# Properties predicted by machine learning for materials that may not exist (not calculations)

At the ML-PBEsol level, the La3Zn8In3 (2-1-13) surface in R3, no. 146 shows a work function Φ of 3.8 eV.
According to ML-r2SCAN+rVV10, Fr2SrSe2 in P21 has an effective hole mass of 4 m_0.
According to ML-r2SCAN+rVV10 with HSE06 band edges, Fe(110) deposited on LaGaO3(010) has a Schottky barrier Φn of 2.4 eV.
According to ML-r2SCAN+rVV10 with HSE06 band edges, a Se vacancy defect in TlCrGeSeS3 in R-3, no. 148 (at the allowed chemical potentials that minimize its formation energy) (remark: further charges may be stable) has an E_form (EF at midgap) of 1.2 eV.
According to ML-r2SCAN+U, Na4LiCoF8 in Cmmm, no. 65 has a formation enthalpy of -2.8 eV per atom.
At the ML-r²SCAN level, ordered Al0.75In0.25 in I-4, no. 82 shows an intraband plasma frequency of 7.2 eV.
At the ML-r2SCAN+U and HSE06 level, Lu2MgNi2As2O10 in Pnma shows a high-frequency dielectric constant of 3.6.
According to ML-r²SCAN, Co2Ge3S8 in P-4, no. 81 has an effective mass of electrons of 2.7 m_0.
At the ML-HSE06 level, Ag2In2Se3S in C2, no. 5 shows a high-frequency dielectric constant of 6.8.
At the ML-r²SCAN level, Y3In2 in P4_2/mnm, no. 136 (remark: without LO-TO splitting) shows a maximum zone-center phonon frequency (no LO-TO splitting) of 180 cm^-1.
According to ML-r²SCAN, the Ba8ZnIn2 (31-2) surface in C2/m, no. 12 has a H adsorption energy (r2SCAN) of -0.8 eV.
According to ML-HSE06, CaZn2Te3 in Pmn21 has an estimated electronic band gap of 2.4 eV.